According to ML-r2SCAN+rVV10 with HSE06 band edges, cubic TaN(100)/tetragonal AgLaOS(102) (remark: this method failed a lab check) has a Schottky barrier to the conduction band of 0.2 eV. According to ML-r2SCAN+rVV10 with HSE06 band edges, P63/mmc MnBi(10-10) on R-3m Bi2Te3(0001) (remark: this method failed a lab check) has a Schottky barrier to the conduction band of -0.7 eV. At the ML-r2SCAN+rVV10 with HSE06 band edges level, tetragonal MnAl(101)/tetragonal InGaSb₂(100) [zincblende (110)] (remark: this method failed a lab check) shows a Schottky barrier to the conduction band of -0.2 eV. According to ML-r2SCAN+rVV10 with HSE06 band edges, orthorhombic ScGe(001)/spinel Co₃O₄(100) (remark: this method failed a lab check) has a Schottky barrier to the conduction band of 1.3 eV. At the ML-r2SCAN+rVV10 with HSE06 band edges level, NiAs-type RhTe(10-10)/tetragonal ZnCN₂(110) (remark: this method failed a lab check) shows a Schottky barrier to the conduction band of 3.2 eV. At the ML-r2SCAN+rVV10 with HSE06 band edges level, P4/mmm NbRu(111) on R-3m B6P(10-11), fit 3 (remark: this method failed a lab check) shows a Schottky barrier to the conduction band of 1.4 eV. According to ML-r2SCAN+rVV10 with HSE06 band edges, P63/mmc Ru(0001) on P-4m2 InGaP2(112) [zincblende (110)] (remark: this method failed a lab check) has a Schottky barrier to the conduction band of 0.5 eV. At the ML-r2SCAN+rVV10 with HSE06 band edges level, cubic LaS(100)/orthorhombic Rb₂PtS₂(011) (remark: this method failed a lab check) shows a Schottky barrier to the conduction band of 0.3 eV. At the ML-r2SCAN+rVV10 with HSE06 band edges level, rutile IrO₂(100)/rhombohedral CrCl₃(0001) (remark: this method failed a lab check) shows a Schottky barrier to the conduction band of 1.6 eV. At the ML-r2SCAN+rVV10 with HSE06 band edges level, rhombohedral LaCuO₃(01-12)/orthorhombic InVO₄(011) (remark: this method failed a lab check) shows a Schottky barrier to the conduction band of 2.0 eV. According to ML-r2SCAN+rVV10 with HSE06 band edges, cubic V₃Sn(111)/trigonal CaO₂H₂(0001) (remark: this method failed a lab check) has a Schottky barrier to the conduction band of 1.5 eV. At the ML-r2SCAN+rVV10 with HSE06 band edges level, Pm-3m NbRh3(100) on P42/nmc HfO2(001) (remark: this method failed a lab check) shows a Schottky barrier to the conduction band of 1.8 eV. According to ML-r2SCAN+rVV10 with HSE06 band edges, cubic RuAl(100)/rhombohedral ZnPdF₆(0001) (remark: this method failed a lab check) has a Schottky barrier to the conduction band of 0.6 eV. At the ML-r2SCAN+rVV10 with HSE06 band edges level, fcc Pb(111)/cubic LuNiSb(110) (remark: this method failed a lab check) shows a Schottky barrier to the conduction band of 0.3 eV. At the ML-r2SCAN+rVV10 with HSE06 band edges level, Pbcn Mo2C(101) on Fm-3m ZrO2(111) (remark: this method failed a lab check) shows a Schottky barrier to the conduction band of 1.3 eV. According to ML-r2SCAN+rVV10 with HSE06 band edges, hexagonal Zr(0001)/triclinic HfZrO₄(110) [baddeleyite (110)] (remark: this method failed a lab check) has a Schottky barrier to the conduction band of 0.8 eV. According to ML-r2SCAN+rVV10 with HSE06 band edges, Fm-3m NiSi2(111) on R-3m Bi2Te2S(0001) (remark: this method failed a lab check) has a Schottky barrier to the conduction band of -0.8 eV. According to ML-r2SCAN+rVV10 with HSE06 band edges, α-Ta(100)/tetragonal GeO₂(100) (remark: this method failed a lab check) has a Schottky barrier to the conduction band of -0.1 eV. According to ML-r2SCAN+rVV10 with HSE06 band edges, tetragonal FePt(001)/trigonal CaMg₂Sb₂(0001), lattice match 3 (remark: this method failed a lab check) has a Schottky barrier to the conduction band of 0.4 eV. At the ML-r2SCAN+rVV10 with HSE06 band edges level, trigonal TiSe₂(0001)/orthorhombic MgSiN₂(100) (remark: this method failed a lab check) shows a Schottky barrier to the conduction band of 4.0 eV. At the ML-r2SCAN+rVV10 with HSE06 band edges level, Pnma NiGe(101) on R-3m Sb2Te3(0001) (remark: this method failed a lab check) shows a Schottky barrier to the conduction band of -0.1 eV. At the ML-r2SCAN+rVV10 with HSE06 band edges level, cubic TiRu(100)/cubic CaO(100) (remark: this method failed a lab check) shows a Schottky barrier to the conduction band of 1.3 eV. At the ML-r2SCAN+rVV10 with HSE06 band edges level, Immm Ti3B4(001) on Fm-3m MgO(100) (remark: this method failed a lab check) shows a Schottky barrier to the conduction band of 1.8 eV. According to ML-r2SCAN+rVV10 with HSE06 band edges, R-3m PtTe(0001) on R-3m SrCN2(01-12), fit 2 (remark: this method failed a lab check) has a Schottky barrier to the conduction band of 3.6 eV.